BaZrLu2O6 in R-3c, #167, neutral O monovacancy (V_O), μ_O at the O-rich limit | ML-r²SCAN | energy of formation 6.94 eV
KCaN3H6 in P2_1/c, #14, neutral N monovacancy (V_N), μ_N at the N-rich limit | ML-r²SCAN | energy of formation 1.49 eV
NbBaAsO6 in P312, #149, neutral O monovacancy (V_O), μ_O at the O-rich limit | ML-r²SCAN | energy of formation 3.18 eV
Mg2WIr9 in R3m, neutral Ir vacancy, Ir-rich | ML-r²SCAN | energy of formation 1.51 eV
Nb-Ru compound NbRu2 in P6_3/mmc, #194, neutral Nb monovacancy (V_Nb), μ_Nb at the Nb-rich limit | ML-r²SCAN | energy of formation 3.03 eV
B6Mo5AsN8 in P3, neutral N vacancy, N-rich | ML-r²SCAN | energy of formation 4.76 eV
Y2Si5 in P1, neutral Y vacancy, Y-rich | ML-r²SCAN | energy of formation 3.71 eV
InZn2NS2 in Cmc2_1, #36, neutral N monovacancy (V_N), μ_N at the N-rich limit | ML-r²SCAN | energy of formation 1.69 eV
Pb3Ga2O6 in I4/mmm, neutral O vacancy, O-rich | ML-r²SCAN+rVV10 | energy of formation 3.81 eV
Co3Cu9B8O24 in P1, #1, neutral O monovacancy (V_O), μ_O at the O-rich limit | ML-r²SCAN+U | energy of formation 2.63 eV
lithium copper titanium oxide (LiCu2TiO6) in P2_1/c, #14, neutral O monovacancy (V_O), μ_O at the O-rich limit | ML-r²SCAN+rVV10 | energy of formation 0.30 eV
MgZnInGaPd in P-3m1, neutral Ga vacancy, Ga-rich | ML-r²SCAN | energy of formation 0.64 eV
molybdenum arsenide (Mo2As) in P6_3/mmc, #194, neutral As monovacancy (V_As), μ_As at the As-rich limit | ML-r²SCAN | energy of formation 2.68 eV
lead dysprosium copper selenide (PbDyCuSe3) in Pnma, #62, neutral Dy monovacancy (V_Dy), μ_Dy at the Dy-rich limit | ML-r²SCAN+rVV10 | energy of formation 6.93 eV
Bi3SbO7 in P-1, neutral O vacancy, O-rich | ML-r²SCAN | energy of formation 2.95 eV
Ag2NiCo6Sb4Se7 in P6/mmm, #191, neutral Ag monovacancy (V_Ag), μ_Ag at the Ag-rich limit | ML-r²SCAN+rVV10 | energy of formation 0.03 eV
C10H13NO in P1, neutral C vacancy, C-rich | ML-r²SCAN | energy of formation 0.21 eV
neodymium thorium ruthenium oxide (Nd7ThRu8O24) in Pmm2, #25, neutral O monovacancy (V_O), μ_O at the O-rich limit | ML-r²SCAN | energy of formation 4.12 eV
thallium vanadium fluoride (Tl4VF7) in C2/m, #12, neutral F monovacancy (v_F), μ_F at the F-rich limit | ML-r²SCAN | energy of formation 4.64 eV
Pr2Sm4Ge3S5O10 in P21/c, neutral Ge vacancy, Ge-rich | ML-r²SCAN | energy of formation 4.24 eV
lutetium cadmium selenide (Lu2CdSe4) in Pnma, #62, neutral Se monovacancy (V_Se), μ_Se at the Se-rich limit | ML-r²SCAN+rVV10 | energy of formation 3.25 eV
Hf3ON in R3c, neutral N vacancy, N-rich | ML-r²SCAN | energy of formation 3.36 eV
copper iron nitride (CuFe5N4) in Cmc2_1, #36, neutral N monovacancy (V_N), μ_N at the N-rich limit | ML-r²SCAN | energy of formation 0.65 eV
silver bismuth selenide (Ag2BiSe) in R-3m, #166, neutral Bi monovacancy (V_Bi), μ_Bi at the Bi-rich limit | ML-r²SCAN | energy of formation 0.33 eV
silver gold fluoride (Ag6AuF12) in P-1, #2, neutral Au monovacancy (V_Au), μ_Au at the Au-rich limit | ML-r²SCAN | energy of formation 2.68 eV
barium tin oxide (BaSnO3) in Amm2, #38, neutral O monovacancy (V_O), μ_O at the O-rich limit | ML-r²SCAN | energy of formation 4.14 eV
Hf2Rh2SbAs in Pm, neutral Rh vacancy, Rh-rich | ML-r²SCAN | energy of formation 2.85 eV
MgAlSiN3 in Cc, neutral Mg vacancy, Mg-rich | ML-r²SCAN | energy of formation 6.61 eV
strontium lanthanum zinc germanide (Sr2LaZn4Ge4) in Immm, #71, neutral Sr monovacancy (V_Sr), μ_Sr at the Sr-rich limit | ML-r²SCAN | energy of formation 3.03 eV
SnMgO3 in Pnma, neutral O vacancy, O-rich | ML-r²SCAN+rVV10 | energy of formation 4.65 eV
zirconium nitride (ZrN2) in I4/mcm, #140, neutral Zr monovacancy (V_Zr), μ_Zr at the Zr-rich limit | ML-r²SCAN | energy of formation 7.27 eV
La-Ni-Pt compound La3NiPt in C2/m, #12, neutral Ni monovacancy (V_Ni), μ_Ni at the Ni-rich limit | ML-r²SCAN | energy of formation 0.71 eV